Machine-learning estimates, not calculations

Compound	Symmetry	Case	Functional	Remark	Result
anatase TiO2	I41/amd	C on O's site next to interstitial C	ML-HSE06	-	binding energy of the complex (C(O) (q = +4) + C(i) (q = +2) -> (C(O)–C(i)) (q = +6), positive = bound) 0.42 eV
zinc-blende AlAs	F-43m	Te on As's site next to interstitial Li	estimated HSE06	shallow levels aren't counted	E(2+/0) - E_VBM 1.94 eV